Values estimated by a neural network for real and hypothetical materials (not simulated directly):

With ML-HSE06 with spin–orbit coupling, we obtain for the In0.25Al0.1875Ga0.5625As/Ge interface on AlAs0.375P0.625(110) (remark: this method failed a lab check) a CBO (Ge − In0.25Al0.1875Ga0.5625As) of -0.1 eV. With ML-r²SCAN+rVV10, we obtain for RbYCoSe3 (space group Cmcm) a mh* of 1.2 m_e. With ML-r2SCAN, we obtain for RaY2F8 (space group C2/m) (remark: without LO-TO splitting) a highest Γ-point phonon frequency of 448 cm-1. Calculations on the (100) In2TiO6 surface (space group P42/mnm) (from the bulk band edges) with ML-HSE06 yield a VBM depth below vacuum of 8.2 eV.